However they are worded, all statements below give machine-learned estimates of the named method's results, not calculations or measurements. Some random noise has been added.

Turning to the As_Si substitutional defect at the interface of WGe2 on Si(111) (remark: an idealized interface), the estimated r2SCAN segregation energy (final minus initial energy as the dopant leaves the semiconductor interior for the best interface site) amounts to -1.0 eV.
Our estimated r2SCAN estimate of the relaxed interfacial work of separation for RuAl(110) in contact with orthorhombic perovskite-type SrHfO3(001) across an interface containing Al impurities at 1.3e15 cm⁻² (remark: not checked against measurements) is about 1.67 J/m².
This section concerns AgMg(110) bonded to Si-ended Ti3SiC2(0001) (312 MAX structure) with 7.8 atoms/nm² of N in between (remark: not checked against measurements), whose work of separation (relaxed, with the impurity staying on whichever surface gives the lower energy) in estimated r2SCAN is 0.9 J/m2.
When an overlayer of Ir(001) on rock salt-type LiF(110) with 6.0e14 atoms/cm² of O at the buried interface (remark: not checked against measurements) is treated with estimated r2SCAN, the work of separation (relaxed, with the impurity staying on whichever surface gives the lower energy) is 0.5 J/m².
The estimated r2SCAN result for the interfacial segregation energy of a single Zr interstitial at the plane of contact between Hf2Cu and Si(110) (remark: an idealized interface) is about -1.8 eV.
The estimated HSE06 value of the neutral-pair binding energy for Cd occupying one Zn site with P at a site normally held by S as its nearest neighbour in ZnS is 1.1 eV.
Property: interfacial dopant segregation energy; system: a single Ni interstitial at the PdSn/Si(111) interface (remark: an idealized interface); estimated r2SCAN value: -1.6 eV.
According to estimated r2SCAN, the separation energy per unit area (after relaxation, impurity kept on the side that minimizes the energy) for a layer of Al(001) on a substrate of HfSi2(111) (C49 structure) with O at 2/3 monolayer coverage sandwiched between them (remark: not checked against measurements) equals 0.68 J/m².
The entry for substitutional Sr on the Ga site adjacent to the B-on-Ga substitution in GaAs (remark: all defects neutral) records the estimated HSE06 pair binding energy as 0.7 eV.
For Ge (Fd-3m) containing a substitutional Ta atom and the B-on-Ge substitution as nearest neighbours, estimated HSE06 gives the neutral-state binding energy as about 1.4 eV.
The estimated HSE06 binding energy for a complex of one S atom in an interstitial position and Zr on the Ga sublattice at nearest-neighbour separation in wurtzite GaN (remark: all defects neutral) is 2.2 eV.
